Machine-learning estimates, not calculations

We ran estimated r²SCAN+rVV10 on Im-3m V(110) on Ibam Ba2ZnBi2(110) (remark: this method failed a lab check: work of separation) and found that its ideal work of separation (W_sep) is 1.32 J/m2. When TaNi₃(100) with a Ta₅Si₃(110) overlayer is calculated with estimated r²SCAN+rVV10, the ideal work of separation (W_sep) is 4.54 J/m2. When P63/mmc Nb2GaC(0001) on Cmcm ScGe(111) is calculated with estimated r²SCAN+rVV10, the ideal work of separation (W_sep) is 3.64 J/m2. When Ir(100) with an IrO₂(110) overlayer is calculated with estimated r²SCAN+rVV10, the ideal work of separation (W_sep) is 2.86 J/m2. We ran estimated r²SCAN+rVV10 on TiAl(001) with a LaSn₃(100) overlayer and found that its ideal work of separation (W_sep) is 3.24 J/m2. When P6/mmm NdGa2(10-11) on Cmc21 WP2(111) is calculated with estimated r²SCAN+rVV10, the ideal work of separation (W_sep) is 2.48 J/m2. We ran estimated r²SCAN+rVV10 on KErTe₂(101̄4) with a cubic TaN(100) overlayer (remark: this method failed a lab check: work of separation) and found that its ideal work of separation (W_sep) is 0.99 J/m2. When Ni₃Ge(100) with a Sr₃SnO(100) overlayer is calculated with estimated r²SCAN+rVV10, the ideal work of separation (W_sep) is 2.82 J/m2. When SrAu₂O₄(110) with a CuBr(110) overlayer is calculated with estimated r²SCAN+rVV10, the ideal work of separation (W_sep) is 0.92 J/m2. We ran estimated r²SCAN+rVV10 on the Ni(111)–W₅Si₃(101) interface (remark: this method has passed no lab check, and failed one on pairs that react) and found that its separation work is 4.36 J/m2. When tetragonal MoO₂(101) with a Nb₅Si₃(101) overlayer is calculated with estimated r²SCAN+rVV10, the ideal work of separation (W_sep) is 3.51 J/m2. We ran estimated r²SCAN+rVV10 on Pm(0001) with a LaTe(100) overlayer and found that its ideal work of separation (W_sep) is 1.36 J/m2.